ML estimates for known or invented materials (not first-principles results)

glassy HfAlOxNy (Hf:Al = 51:49, O:N = 50:50)
functional: ML-r2SCAN+rVV10
remark: a learned potential made the glass
material density: 7.19 g/cm3

AlGaN₂(100) [wurtzite (11-20)] contacted by Fe₃O₄(100)
functional: ML-r2SCAN+rVV10 with HSE06 band edges
remark: this method failed a lab check
n-type barrier height: 1.92 eV

Mn₅NiHf₆N₁₂ (No. 123), neutral N-site vacancy, N-rich
functional: ML-r²SCAN
E_form: 0.71 eV

β-(Al₀.₆₂₅Ga₀.₃₇₅)₂O₃/β-Al₀.₇₅In₀.₂₅GaO₃ interface, pseudomorphic on β-AlIn₀.₂₅Ga₀.₇₅O₃(−201)
functional: an ML model of a dielectric-dependent hybrid+SOC
remark: this method failed a lab check
conduction band offset ΔE_c (positive if lower in β-Al₁.₂₅Ga₀.₇₅O₃): -0.51 eV

glassy Zr₀.₄₉Ti₀.₂₇Ge₀.₂₄O₂
functional: ML-r2SCAN+rVV10
remark: a learned potential made the glass
material density: 4.78 g/cm3

Ta₄Nb₄Re (No. 12)
functional: ML-r²SCAN
modulus of elasticity in shear: 56 GPa

K(110)/ZrO₂(001) (baddeleyite structure) interface
functional: ML-r2SCAN+rVV10
remark: this method failed a lab check
ideal work of separation (W_sep): 0.63 J/m2

Sc3CuRu2 (Pnma)
functional: ML-r2SCAN+rVV10
modulus of elasticity in shear: 46.4 GPa